A fitted model's guesses for known or invented materials.

| Compound | Symmetry | Theory | Remark | Result |
|---|---|---|---|---|
| C₁₁H₁₇ClPd | P-1, No. 2 | ML-r2SCAN+rVV10 | - | formation energy -0.11 eV per atom |
| GaRhLaCa | Amm2, No. 38 | ML-r²SCAN | - | plasma frequency 3.21 eV |
| amorphous Ni61Hf39 oxide | - | ML-r2SCAN+rVV10 | a learned potential made the glass | Young's modulus 126 GPa |
| Sb₄O₅ | P4₁, No. 76 | ML-r2SCAN+U | - | bulk modulus 20.2 GPa |